Note: every value here is a machine-learned estimate of the named method's result; none was calculated or measured. Some random noise has been added.

For reference, the ML-estimated HSE06 interstitial detachment energy (cost of moving the added interstitial far from the cluster, all species neutral) for a single Ag interstitial trapped by a complex of one vacancy and one Se on adjoining lattice sites in Ge is 3.4 eV.
The short answer is that the ML-estimated HSE06 pair binding energy (neutral defects, positive if bound) for Mo in an interstitial position paired with a substitutional La atom in Ge is 2.5 eV.
When Al on Si's site next to interstitial N in diamond cubic Si (Fd-3m) is treated with ML-estimated HSE06, the pair binding energy (neutral defects, positive if bound) is 1.7 eV.
In the ML-estimated HSE06 description of the TeZn3V complex in silicon, the full dissociation energy (cost of separating the cluster into a vacancy and individual dopants, all neutral) is about 8.64 eV.
Property: binding energy (positive if they attract) (between neutral defects); system: the W_Si-Hf_Si associate in zincblende Si₀.₅Ge₀.₅ (F4̄3m, alloy with ordered site occupancy); ML-estimated HSE06 value: 0.8 eV.
ML-estimated HSE06 puts the binding energy of the complex (energy released on pairing) for neutral defects for the O–Cu complex (O_Si–Cu_i) in zinc-blende Si0.5Ge0.5 (ordered alloy) at 1.91 eV.
ML-estimated HSE06 binding energy (neutral pair from neutral constituents, positive = bound) for P_Si-Nb_i in zincblende SiGe (chemically ordered alloy): about 0.47 eV.
In the ML-estimated HSE06 description of a vacancy with one Bi on neighbouring lattice sites in diamond cubic Si (Fd-3m) after capturing an extra Nb atom between lattice sites, the incremental binding energy (separate cluster and interstitial minus the combined complex, all neutral) is 2.2 eV.
For the N interstitial paired with the Sc interstitial in Si, the binding energy Eb for neutral defects (> 0 is attractive) expected from ML-estimated HSE06 is 2.8 eV.
In the ML-estimated HSE06 description of Y on Ge's site next to interstitial Cu in zinc-blende SiGe (F-43m, an ordered alloy), the association energy for neutral defects (positive = bound) is 2.3 eV.
We report the ML-estimated HSE06 binding energy (neutral defects, energy cost of separating the pair) for a Zn substitutional neighboring an interstitial Cl atom in diamond-cubic Ge as 1.37 eV.
ML-estimated HSE06 puts the capture energy (drop in energy on adding one neutral interstitial to the neutral cluster) for the S_i defect added to the Bi3V cluster in diamond-cubic Ge (Fd-3m) at 1.3 eV.
With the ML-estimated HSE06 functional, the binding energy of the complex (neutral defects, positive = bound) for a defect pair of an interstitial oxygen atom and a substitutional tin dopant in diamond-cubic germanium works out to about 0.5 eV.
Based on ML-estimated HSE06, the binding energy (positive if they attract) (between neutral defects) for Cu on Si's site next to Ta on Si's site in zinc-blende SiGe (F-43m, an ordered alloy) is estimated at about 1.2 eV.
